Pa-3 PdAs2(100) on an I4_1/amd TiO2(112) substrate; ML-r²SCAN+rVV10 with HSE06 band edges (remark: this method failed a lab check); electron barrier: 0.28 eV
Fm-3m ThN(100) on a Pnma SrCaGe(100) substrate; ML-r²SCAN+rVV10 with HSE06 band edges (remark: this method failed a lab check); electron barrier: 0.12 eV
P6_3/mmc Mg(0001) on a P2/c ScTaO4(010) substrate; ML-r²SCAN+rVV10 with HSE06 band edges (remark: this method failed a lab check); electron barrier: 0.80 eV
Fm-3m LaS(100) on a P6_3/mmc InGaO3(0001) substrate, coincidence cell 2; ML-r²SCAN+rVV10 with HSE06 band edges (remark: this method failed a lab check); electron barrier: -0.49 eV
P6_3/mmc Hf2S(0001) on a Fm-3m MgO(100) substrate; ML-r²SCAN+rVV10 with HSE06 band edges (remark: this method failed a lab check); electron barrier: 2.09 eV
Cmc21 MoP2(010) on R-3m KPrS2(10-14); ML-r²SCAN+rVV10 with HSE06 band edges (remark: this method failed a lab check; 4f levels left out); electron barrier: 1.32 eV
P-6m2 NbN(10-10) on P42/mnm MgF2(100); ML-r²SCAN+rVV10 with HSE06 band edges (remark: this method failed a lab check); electron barrier: 4.02 eV
Im-3m Cr(100) on a R-3m KNdS2(10-14) substrate; ML-r²SCAN+rVV10 with HSE06 band edges (remark: this method failed a lab check; 4f levels left out); electron barrier: 0.38 eV